Estimates from a network trained on simulations for possibly hypothetical materials (not first-principles results).

At the ML-HSE06 + spin-orbit coupling level, the GaAsP (P content 18.75%)/HgZnS (Hg content 43.75%) heterojunction, coherently strained to (001)-oriented GaAs (remark: this method failed a lab check) shows a hole barrier from GaAs0.8125P0.1875 into Hg0.4375Zn0.5625S of 0.95 eV.
According to ML-HSE06 + spin-orbit coupling, the In0.375Al0.625As0.1875Sb0.8125/MgTe heterojunction, coherently strained to (001)-oriented CdTe (remark: this method failed a lab check) has a hole barrier from In0.375Al0.625As0.1875Sb0.8125 into MgTe of 1.31 eV.
According to ML-HSE06 + spin-orbit coupling, the ZnCdSe (Zn content 18.75%)/MgSeTe (Te content 18.75%) heterojunction, coherently strained to (001)-oriented ZnTe (remark: this method failed a lab check) has a hole barrier from Zn0.1875Cd0.8125Se into MgSe0.8125Te0.1875 of 0.35 eV.
At the ML-HSE06 + spin-orbit coupling level, the SiGe (Ge content 87.5%)/CdMgS (Cd content 62.5%) heterojunction, coherently strained to (001)-oriented Zn0.375Cd0.625Se (remark: this method failed a lab check) shows a hole barrier from Si0.125Ge0.875 into Cd0.625Mg0.375S of 2.19 eV.
According to ML-HSE06 + spin-orbit coupling, the InAlP (In content 6.25%)/In0.3125Ga0.6875As0.8125P0.1875 heterojunction, coherently strained to (001)-oriented GaP (remark: this method failed a lab check) has a hole barrier from In0.0625Al0.9375P into In0.3125Ga0.6875As0.8125P0.1875 of -1.23 eV.
At the ML-HSE06 + spin-orbit coupling level, the AlSb/GaAs heterojunction, coherently strained to (001)-oriented In0.1875Al0.8125As0.0625P0.9375 (remark: this method failed a lab check) shows a hole barrier from AlSb into GaAs of 0.72 eV.
At the ML-HSE06 + spin-orbit coupling level, the In0.25Al0.1875Ga0.5625As/Al0.875Ga0.125P0.875Sb0.125 heterojunction, coherently strained to (001)-oriented GaP (remark: this method failed a lab check) shows a hole barrier from In0.25Al0.1875Ga0.5625As into Al0.875Ga0.125P0.875Sb0.125 of 0.66 eV.
At the ML-HSE06 + spin-orbit coupling level, the SiGe (Ge content 18.75%)/Si0.71875Ge0.15625Sn0.125 heterojunction, coherently strained to (110)-oriented GaAs (remark: this method failed a lab check) shows a hole barrier from Si0.8125Ge0.1875 into Si0.71875Ge0.15625Sn0.125 of -0.13 eV.